| compound | functional | shortest distance across [Å] |
|---|---|---|
| Pm$\bar{3}$m YMg(110) on top of P4/mmm TiAl(101) | ML-r2SCAN+rVV10 | 2.8 |